| formula | functional | volumetric mass density [g/cm^3] |
|---|---|---|
| SiO₂-SrO-MgO glass (molar ratio 75:15:10) | an ML model of a learned potential | 2.64 |
| Ge₄₄Te₃₇Se₁₉ glass | an ML model of a learned potential | 5.10 |
| Al₂O₃-SiO₂-MgO-La₂O₃ glass (molar ratio 31:31:28.2:9.9) | an ML model of a learned potential | 3.39 |
| Te₅₀S₃₂Ge₁₈ glass | an ML model of a learned potential | 4.42 |
| amorphous Si63La37 oxynitride with 22% N | an ML model of a learned potential | 4.21 |
| amorphous Sb19Ge15Si7S42Se17 | an ML model of a learned potential | 3.59 |
| amorphous Sr56Si30La14 oxide | an ML model of a learned potential | 4.27 |
| amorphous Sb12Ge6Se67S15 | an ML model of a learned potential | 4.15 |